| Compound | Symmetry | Functional | C13 [GPa] |
|---|---|---|---|
| BaAg₂HgF₆ | Cmmm, no. 65 | ML-DFT-r2SCAN | 48 |